Estimates for ideal, clean interfaces

Task: estimate the ML-estimated r²SCAN+rVV10 result for the Mo(110)–C49-structured HfSi2(101) interface (remark: this method has passed no lab check, and failed one on pairs that react).
Answer: work of separation 3.91 J/m²

Q: What does ML-estimated r²SCAN+rVV10 give for Rh2P(110) [Fm-3m] on a Cu3VS4(110) [P-43m] substrate (remark: this method failed a lab check: work of separation)?
A: The work of separation is 1.42 J/m².

Q: What does ML-estimated r²SCAN+rVV10 give for Pm-3m Pd3Sn(100) on C2/m Sr2Ru3O10(10-1)?
A: The work of separation is 1.96 J/m².

Q: What does ML-estimated r²SCAN+rVV10 give for P6222 NbGe2(0001) on Fm-3m Al(111)?
A: The work of separation is 2.89 J/m².

Task: estimate the ML-estimated r²SCAN+rVV10 result for Pd5B2(100) [C2/c] on a MoO2(010) [P21/c] substrate.
Answer: work of separation 1.41 J/m²

Q: What does ML-estimated r²SCAN+rVV10 give for Pb(111) [Fm-3m] on a CuAlTe2(103) [I-42d] substrate (remark: this method failed a lab check: work of separation)?
A: The work of separation is 0.71 J/m².

Q: What does ML-estimated r²SCAN+rVV10 give for Na3P(10-10) [P63/mmc] on a CeO2(111) [Fm-3m] substrate?
A: The work of separation is 0.62 J/m².

Q: What does ML-estimated r²SCAN+rVV10 give for SrHBr(001) [P4/nmm] on a ZnS(100) [F-43m] substrate?
A: The work of separation is 0.22 J/m².